LaPtIn5 (P4/mmm) was studied in ML-r²SCAN, where its incompressibility equals 70 GPa.

Within ML-r²SCAN, Fe89B9P2 metallic glass (remark: a learned potential made the glass) is found to have a gravimetric density of 7.46 g/cm³.